Surrogate-model predictions

Formula & Functional & Remark & Work of separation W_sep [J/m²] \\
\hline
Na(111) (Im-3m) on a Ti8C5(0001) (R-3m) substrate & ML-predicted r2SCAN+rVV10 & - & 1.34 \\
Ir3Si(001) (I4/mcm) on a LaAlO3(01-12) (R-3c) substrate & ML-predicted r2SCAN+rVV10 & this method failed a lab check: work of separation & 1.77 \\
ZrRh3(110) (Pm-3m) on a ZrNi3(10-10) (P6_3/mmc) substrate & ML-predicted r2SCAN+rVV10 & - & 4.36 \\
HfB2(0001) (P6/mmm) on a ThNi2(10-11) (P6/mmm) substrate & ML-predicted r2SCAN+rVV10 & - & 4.95 \\